{"compound": "PdTe₂ contact to β-Ga₂O₃(2̄01)", "method": "ML-r2SCAN meta-GGA", "γ_int [J/m2]": 1.29}
{"compound": "CrSi on Si(001), with segregated Pd", "method": "ML-r2SCAN meta-GGA", "γ_int [J/m2]": 1.34}
{"compound": "PdCu₃ contact to CdSe(0001̄)", "method": "ML-r2SCAN meta-GGA", "γ_int [J/m2]": 0.80}
{"compound": "Ta₂AlC contact to InAlAs₂(001)", "method": "ML-r2SCAN meta-GGA", "γ_int [J/m2]": 0.84}
{"compound": "Au₃Zn contact to Ge(110)", "method": "ML-r2SCAN meta-GGA", "γ_int [J/m2]": 0.58}
{"compound": "VCoSi on AlGaAs2(001)", "method": "ML-r2SCAN meta-GGA", "γ_int [J/m2]": 1.84}
{"compound": "Cd contact to BP(001)", "method": "ML-r2SCAN meta-GGA", "γ_int [J/m2]": 0.96}
{"compound": "Nb₂Se₃ contact to H-terminated diamond(110)", "method": "ML-r2SCAN meta-GGA", "γ_int [J/m2]": 0.05}
{"compound": "Ta3B4 on Si(110), with segregated Bi", "method": "ML-r2SCAN meta-GGA", "γ_int [J/m2]": 1.72}
{"compound": "ZrGe₂ contact to F-terminated diamond(110)", "method": "ML-r2SCAN meta-GGA", "γ_int [J/m2]": -3.86}
{"compound": "YIr contact to Si(110)", "method": "ML-r2SCAN meta-GGA", "γ_int [J/m2]": -0.10}
{"compound": "RhSb on In2AsP(110)", "method": "ML-r2SCAN meta-GGA", "γ_int [J/m2]": 0.61}
{"compound": "LaSe contact to Si(110), with Al segregated at the interface", "method": "ML-r2SCAN meta-GGA", "γ_int [J/m2]": 0.89}
{"compound": "Ti₃Pd₅ contact to Si(110), with Pt segregated at the interface", "method": "ML-r2SCAN meta-GGA", "γ_int [J/m2]": -0.45}
{"compound": "HfRh on Ge(110)", "method": "ML-r2SCAN meta-GGA", "γ_int [J/m2]": 0.33}
{"compound": "ZrAl₃ contact to InAlP₂(001)", "method": "ML-r2SCAN meta-GGA", "γ_int [J/m2]": 0.64}